Throughout this document, values are a machine-learned model's estimates of what the named functional would produce, not calculations or measurements. Some random noise has been added.

In the ML-predicted r2SCAN description of interstitial Sc at the Cr/SiGe(110) interface (remark: an idealized interface), the interface segregation energy (referenced to the dopant inside the semiconductor, negative if the best interface site attracts it) is -2.3 eV.
Estimated minimum segregation energy (interface minus semiconductor interior, at the most favourable site) for the Hf interstitial where ScCu (relaxed from COD 1523972) meets Si(001) (remark: an idealized interface) (ML-predicted r2SCAN): -2.7 eV.
Property: interfacial segregation energy (energy at the preferred interface site, taking the semiconductor interior as zero); system: Na (bcc) on Si(110) with one Cu atom in an interstitial position at the interface (remark: an idealized interface); ML-predicted r2SCAN value: -1.2 eV.
The entry for amorphous Zr0.6Tm0.4O1.54N0.17 on Si(001) with In substituting for Si at the interface (remark: an idealized interface; a learned potential made the glass) records the ML-predicted r2SCAN segregation energy per dopant atom as -0.84 eV.
The interfacial dopant segregation energy obtained with ML-predicted r2SCAN for one N atom in an interstitial position at the Si(111) face beneath a layer of V3Sn (relaxed from COD 1540204) (remark: an idealized interface) is -1.2 eV.
The ML-predicted r2SCAN bulk-to-interface segregation energy for Al substituting for Si located at the Si(001)/TaS2 boundary (remark: an idealized interface) is about -1.12 eV.
When a single P atom replacing Si at the Si(110) face beneath a layer of YCu5 (relaxed from COD 2106139) (remark: an idealized interface) is treated with ML-predicted r2SCAN, the dopant segregation energy (best interface site relative to the semiconductor interior, negative if the interface is preferred) is about -1.8 eV.
Density functional theory with ML-predicted r2SCAN puts the segregation energy per atom (most stable interface position minus a position inside the semiconductor) for the Ni interstitial placed at the NbCrN-on-Si(001) interface (remark: an idealized interface) at about -1.6 eV.
This section concerns Bi substituting for Si in the interfacial region of LaGe/Si(110) (remark: an idealized interface), whose minimum segregation energy (interface minus semiconductor interior, at the most favourable site) in ML-predicted r2SCAN is -1.7 eV.
Our ML-predicted r2SCAN estimate of the segregation energy per dopant atom for a single In atom replacing Si placed at the Ru2Si (Co2Si type)-on-SiGe(110) interface (remark: an idealized interface) is -1.2 eV.
The ML-predicted r2SCAN number for the dopant segregation energy (best interface site relative to the semiconductor interior, negative if the interface is preferred) of interstitial Mo located at the Ge(111)/Mo2B boundary (remark: an idealized interface) is -2.3 eV.
For a single Fe interstitial at the boundary between Ge(001) and a film of CoSi (remark: an idealized interface), the ML-predicted r2SCAN segregation energy (final minus initial energy as the dopant leaves the semiconductor interior for the best interface site) is about -3.3 eV.
Checked the ML-predicted r2SCAN interface segregation energy (lowest-energy interface site minus semiconductor bulk site) for one N atom in place of a host Si atom sitting between the HfRh film and the Si(111) surface (remark: an idealized interface) and got -1.87 eV.
The value we adopt for the ML-predicted r2SCAN interface segregation energy of the N interstitial in the interfacial region of Bi (arsenic type)/Si(001) (remark: an idealized interface) is -1.77 eV.
In the ML-predicted r2SCAN description of substitutional Bi at the Si(111) face beneath a layer of CaGe2 (remark: an idealized interface), the minimum segregation energy (interface minus semiconductor interior, at the most favourable site) is -1.7 eV.
